Estimates, from a fitted model

For each compound: ML-estimated index of refraction; ML-estimated heat of formation [eV atom⁻¹]; ML-estimated bulk modulus [GPa]
Cs11Na3Fe3Cl20 1.62 -2.0 19.2
NaGdAs2O7 1.74 -2.2 75
InH2PdO2F3 1.73 -1.7 57
Na2V2PbO7 1.98 -2.2 46.0
SmPrO3 2.11 -3.8 141
Cd2HgI4 2.25 -0.61 15.8
Li2NiH12S2O14 1.51 -1.4 33.9
EuCa4Fe3O10 2.16 -2.7 133
TeH8Br6N2 1.99 -0.35 11.7
NdSBr0.65Cl0.35 2.25 -2.4 44.2
Ba2Tb0.75Al0.25MoO6 2.20 -3.0 137
(NH4)2PtCl4 1.77 -0.60 17.3
Tl2Fe2Se3O12 1.99 -1.1 43.8
Fe0.39Al0.585Mn0.018Mg0.005Ca0.002CO3 1.76 -2.1 128
Ba3Fe2H12O12 (Ia-3d) 1.76 -1.6 46.0
KAlH2RuO5 1.87 -1.8 58